Properties predicted by machine learning for real and hypothetical materials (not calculations).

formula; space group; functional; r2SCAN gap without the coupling [eV]
MgCa6O7; R-3m; ML-r2SCAN; 4.55
SnRaF4; P4/nmm; ML-r2SCAN; 3.84
K2OHBr; P21/m; ML-r2SCAN; 4.40
NaKCsH3; P21/m; ML-r2SCAN; 3.29
Ag4Ga2Al3YTe11; P42/m; ML-r2SCAN; 1.30
ZnNaCsH4; P21/m; ML-r2SCAN; 4.32
Ag3In(PO4)2; P21/c; ML-r2SCAN; 1.81
Sr3AsBO3; P63/mmc; ML-r2SCAN; 2.48
LaKRb2F6; P21/c; ML-r2SCAN; 7.22
RbSb2Se3; Cmce; ML-r2SCAN; 0.84
KAlH4 (potassium aluminum hydride); P21/c; ML-r2SCAN; 5.38
MgCaH4; Cmcm; ML-r2SCAN; 2.92